Machine-learning estimates for materials that may not exist

With ML-r2SCAN+rVV10, we obtain for Sn10MnTe7 (C2/m, no. 12) an elastic shear modulus of 24.7 GPa.

Calculations on the (110) surface of CuAu2TaS4 (P-42m) with ML-r2SCAN yield a surface energy of 0.42 J m-2.

With ML-r2SCAN with HSE06 band edges, we obtain for a substitutional Na impurity at the Ca site in LiCaAs (P4/nmm, no. 129) (at the defect's most favorable μ limit) (remark: further charges may be stable) a defect formation enthalpy with the Fermi energy at midgap of -0.04 eV.

With ML-r2SCAN+U, we obtain for a neutral O monovacancy in Mn2MoO6 (P4_2/mnm, no. 136) (in the oxygen-rich limit) an energy of formation of 2.67 eV.

With ML-r2SCAN+rVV10, we obtain for Ni20Te7(0001) (R-3, no. 148) a work function φ of 4.35 eV.

With ML-r2SCAN, we obtain for In–Ge–Zn–O glass (26.3 at.% In, 7.2 at.% Ge, 6.4 at.% Zn and 60.2 at.% O) (remark: a learned potential made the glass) a static dielectric constant of 14.5.

Calculations on RaSrNI (R-3m) with ML-r2SCAN, quasi-harmonic to first order yield an average linear CTE at 300 K (r2SCAN) of 18.9 10⁻⁶/K.

Calculations on the CaGe/CdSe (10-10) interface with ML-r2SCAN yield an interface energy per unit area of -1.48 J m-2.

With ML-r2SCAN+rVV10, we obtain for Mo2B (001) (I4/mcm)/YInO3 (10-10) (P6_3cm) (remark: this method failed a lab check) a work of separation of 2.44 J m-2.

Calculations on Sr3Gd4O9(01-12) (R32, no. 155) (from the bulk band edges) with ML-r2SCAN yield a VBM depth below vacuum of 4.24 eV.

Calculations on Y2AlTiO5N(001) (P2_1/m, no. 11) with ML-r2SCAN+rVV10 yield a surface energy of 1.67 J m-2.

With an ML model of a dielectric-dependent hybrid+SOC, we obtain for the interface of β-Ga2O3 with β-Al0.75In0.5Ga0.75O3, pseudomorphic on β-Al1.25Ga0.75O3(−201) (remark: this method failed a lab check) a valence-band edge of β-Ga2O3 above that of β-Al0.75In0.5Ga0.75O3 of -0.37 eV.

With ML-r2SCAN, we obtain for SrP2 (Pna2_1, no. 33) a hole effective mass m_p* of 1.41 m_0.

Calculations on Y2Ru5HfSi2 (P4/mbm, no. 127) with ML-r2SCAN yield a plasma frequency of 3.16 eV.

Calculations on KTi7C26S14 (P3, no. 143) with ML-r2SCAN+rVV10 yield an E_f of -0.65 eV atom⁻¹.

Calculations on a substitutional Ni impurity at the Mg site in ordered Mg0.25Zn0.75S (P-43m, no. 215) with ML-r2SCAN with HSE06 band edges (remark: further charges may be stable) yield a (0/1+) CTL above the VBM of 0.54 eV.

With ML-r2SCAN, we obtain for AlSi29C29As (Cm) an E_f of -0.27 eV atom⁻¹.

With ML-r2SCAN, we obtain for nickel containing dissolved potassium at 600 kelvin a free energy of solute segregation to grain boundaries of -2.01 eV.

With ML-HSE06, we obtain for Rb3Bi3SnS8(-111) (P1, no. 1) (from the bulk band edges) a VBM depth below vacuum of 5.29 eV.

Calculations on Ag8Ba4SnGe3Te8Se8 (P-1) with ML-r2SCAN yield an ion-clamped dielectric constant (r²SCAN) of 8.8.

With ML-r2SCAN+rVV10, we obtain for ScPt (111) (Pm-3m)/CeO2 (111) (Fm-3m) (remark: this method failed a lab check) a work of separation of 2.21 J m-2.

Calculations on Li2CoPrS4 (Pc, no. 7) with ML-r2SCAN and PBEsol+U yield a total (electronic + ionic) dielectric constant of 16.4.

Calculations on the interface of In0.375Ga0.625As0.125Sb0.875 with Al0.5Ga0.5As0.25Sb0.75, pseudomorphic on GaSb(001) with ML-HSE06+SOC (remark: this method failed a lab check) yield a conduction-band edge of Al0.5Ga0.5As0.25Sb0.75 above that of In0.375Ga0.625As0.125Sb0.875 of 0.47 eV.

Calculations on Al2WO5 (C2/m) with ML-r2SCAN yield an ε_∞ of 4.44.

With ML-HSE06, we obtain for KU2P3O14 (Pbcn, no. 60) a predicted VBM–CBM gap of 4.26 eV.

With ML-r2SCAN, we obtain for an amorphous SiO2/HfO2 gate stack with 50% Ge–50% Dy oxide dipole layer (remark: a learned potential made the glass; this method failed a lab check; the HfO2 is largely crystalline) a gate threshold voltage shift of -0.198 V.

With ML-r2SCAN+rVV10, we obtain for Pmmn Cu3Sn(001) on Fd-3m Ge(100) (remark: this method failed a lab check) a work of separation of 1.58 J m-2.

With ML-r2SCAN+rVV10, we obtain for TlTeCl (P6_3mc, no. 186) (at a temperature of 300 K) a κ_L (isotopically pure) of 0.60 W m⁻¹ K⁻¹.

Calculations on CaLa5Zn4 (P4/mmm) with ML-r2SCAN yield an elastic shear modulus of 20.9 GPa.

With ML-r2SCAN, we obtain for Na3Ga7Ge4O18(112) (P-4m2, no. 115) a VBM depth below vacuum of 5.42 eV.

With ML-r2SCAN, we obtain for Co5Ir2Ga (Amm2, no. 38) an elastic shear modulus of 85 GPa.

Calculations on La3Ag3In(11-1) (C2/m, no. 12) with ML-r2SCAN yield a surface energy of 0.83 J m-2.